{"formula": "EuLiO8S2", "sg": "P-4n2", "case": "vacant europium site (Va_{Eu})", "xc": "ML-r2SCAN with HSE06 band edges", "remark": "further charges may be stable", "acceptor ionization energy (0/-1) [eV]": 1.72}
{"formula": "Ba6ScAl(BO3)6", "sg": "R-3", "case": "O vacancy", "xc": "ML-DD-RSH-CAM", "remark": "further charges may be stable", "acceptor ionization energy (0/-1) [eV]": 7.37}
{"formula": "Ba2GeO4", "sg": "P21/c", "case": "K on Ba's site", "xc": "ML-DD-RSH-CAM", "remark": "further charges may be stable", "acceptor ionization energy (0/-1) [eV]": 2.20}
{"formula": "CCdTS", "sg": "I-42m", "case": "lithium atom occupying a cadmium lattice site (Li_{Cd})", "xc": "ML-r2SCAN with HSE06 band edges", "remark": "further charges may be stable", "acceptor ionization energy (0/-1) [eV]": 0.04}
{"formula": "CdSe4Zn3", "sg": "I-42m", "case": "zinc on the selenium site (Zn_{Se})", "xc": "ML-HSE06", "remark": "further charges may be stable", "acceptor ionization energy (0/-1) [eV]": 2.14}
{"formula": "CaY2ZrO6", "sg": "R3", "case": "Ga on Ca's site", "xc": "ML-r2SCAN with HSE06 band edges", "remark": "further charges may be stable", "acceptor ionization energy (0/-1) [eV]": 4.75}
{"formula": "AsHS", "sg": "P21/m", "case": "sulfur on the hydrogen site (S_{H})", "xc": "ML-DD-RSH-CAM", "remark": "further charges may be stable", "acceptor ionization energy (0/-1) [eV]": 1.78}
{"formula": "Ca2GeN4Si", "sg": "I-4", "case": "thorium atom occupying a silicon lattice site (Th_{Si})", "xc": "ML-r2SCAN with HSE06 band edges", "remark": "further charges may be stable", "acceptor ionization energy (0/-1) [eV]": 4.45}